{"formula": "Li2CN2", "sg": "I4/mmm, tetragonal", "case": "Ni atom occupying a Li lattice site", "xc": "ML-HSE06", "remark": "further charges may be stable", "trap level E_t − E_v (0/−1) [eV]": 4.22}
{"formula": "HgIn4As4Te", "sg": "R3m", "case": "Li on Hg's site", "xc": "ML-r2SCAN+rVV10 with HSE06 band edges", "remark": "further charges may be stable", "trap level E_t − E_v (0/−1) [eV]": 0.01}
{"formula": "ErPO4", "sg": "I41/amd, tetragonal", "case": "C atom occupying an O lattice site", "xc": "ML-r2SCAN with HSE06 band edges", "remark": "further charges may be stable; 4f levels left out", "trap level E_t − E_v (0/−1) [eV]": 4.24}
{"formula": "SrZrF6", "sg": "Cmme, orthorhombic", "case": "F self-interstitial", "xc": "ML-HSE06", "remark": "further charges may be stable", "trap level E_t − E_v (0/−1) [eV]": 2.12}
{"formula": "CsSCN", "sg": "Pnma, orthorhombic", "case": "H in an interstitial position", "xc": "ML-DD-RSH-CAM", "remark": "further charges may be stable", "trap level E_t − E_v (0/−1) [eV]": 4.23}
{"formula": "MgSe2", "sg": "Pa-3, cubic", "case": "F atom occupying a Se lattice site", "xc": "ML-HSE06", "remark": "further charges may be stable", "trap level E_t − E_v (0/−1) [eV]": 0.83}
{"formula": "RuSi", "sg": "P213", "case": "P on Si's site", "xc": "ML-HSE06", "remark": "further charges may be stable", "trap level E_t − E_v (0/−1) [eV]": 0.75}
{"formula": "NbS3", "sg": "P21/c, monoclinic", "case": "P atom occupying a S lattice site", "xc": "ML-r2SCAN+rVV10 with HSE06 band edges", "remark": "further charges may be stable", "trap level E_t − E_v (0/−1) [eV]": 0.92}
{"formula": "Sr3CeNp2N6", "sg": "C2/m, monoclinic", "case": "N vacancy defect", "xc": "ML-DD-RSH-CAM", "remark": "further charges may be stable", "trap level E_t − E_v (0/−1) [eV]": 1.31}
{"formula": "BaCuAl3Si3O12", "sg": "P-3", "case": "Cr on Cu's site", "xc": "ML-r2SCAN with HSE06 band edges", "remark": "further charges may be stable", "trap level E_t − E_v (0/−1) [eV]": 4.09}
{"formula": "Cu2CdSnTeSe3", "sg": "Cm", "case": "N on Te's site", "xc": "ML-r2SCAN+rVV10 with HSE06 band edges", "remark": "further charges may be stable", "trap level E_t − E_v (0/−1) [eV]": 0.01}
{"formula": "KNa2YGe6O15", "sg": "Imma", "case": "K vacancy", "xc": "ML-r2SCAN with HSE06 band edges", "remark": "further charges may be stable", "trap level E_t − E_v (0/−1) [eV]": 1.41}
{"formula": "Na5Pr4Si4O16F", "sg": "I-4, tetragonal", "case": "Cl atom occupying an O lattice site", "xc": "ML-HSE06", "remark": "further charges may be stable; 4f levels left out", "trap level E_t − E_v (0/−1) [eV]": 5.62}
{"formula": "Zn4Si2O7F2", "sg": "P312, trigonal", "case": "F vacancy defect", "xc": "ML-r2SCAN with HSE06 band edges", "remark": "further charges may be stable", "trap level E_t − E_v (0/−1) [eV]": 4.57}
{"formula": "NdAuSe2", "sg": "P21/c, monoclinic", "case": "Au self-interstitial", "xc": "ML-HSE06", "remark": "further charges may be stable; 4f levels left out", "trap level E_t − E_v (0/−1) [eV]": 1.36}
{"formula": "LaGaO3", "sg": "Pnma, orthorhombic", "case": "Mg atom occupying a Ga lattice site", "xc": "ML-r2SCAN with HSE06 band edges", "remark": "further charges may be stable", "trap level E_t − E_v (0/−1) [eV]": 0.61}
{"formula": "NaAu(IO3)4", "sg": "P1, triclinic", "case": "H in an interstitial position", "xc": "ML-DD-RSH-CAM", "remark": "further charges may be stable", "trap level E_t − E_v (0/−1) [eV]": 3.95}
{"formula": "wadeite-type Rb2ZrSi3O9", "case": "O vacancy defect", "xc": "ML-DD-RSH-CAM", "remark": "further charges may be stable", "trap level E_t − E_v (0/−1) [eV]": 8.35}
{"formula": "K2Au2InS4", "sg": "P-1, triclinic", "case": "K vacancy defect", "xc": "ML-r2SCAN+rVV10 with HSE06 band edges", "remark": "further charges may be stable", "trap level E_t − E_v (0/−1) [eV]": 0.36}
{"formula": "Bi6WO12", "sg": "R-3", "case": "interstitial H", "xc": "ML-DD-RSH-CAM", "remark": "further charges may be stable", "trap level E_t − E_v (0/−1) [eV]": 3.56}
{"formula": "Cs3K3Ga2Bi4", "sg": "P-1", "case": "Bi vacancy", "xc": "ML-r2SCAN+rVV10 with HSE06 band edges", "remark": "further charges may be stable", "trap level E_t − E_v (0/−1) [eV]": 0.81}
{"formula": "InGa2Sb3", "sg": "Cc, monoclinic", "case": "Mg atom occupying an In lattice site", "xc": "ML-HSE06", "remark": "further charges may be stable", "trap level E_t − E_v (0/−1) [eV]": 0.01}
{"formula": "Ga2O3", "sg": "C2/m, monoclinic", "case": "N atom occupying an O lattice site", "xc": "ML-r2SCAN with HSE06 band edges", "remark": "further charges may be stable", "trap level E_t − E_v (0/−1) [eV]": 2.95}
{"formula": "Cd2Si2AsP3", "sg": "C2, monoclinic", "case": "P vacancy defect", "xc": "ML-HSE06", "remark": "further charges may be stable", "trap level E_t − E_v (0/−1) [eV]": 0.93}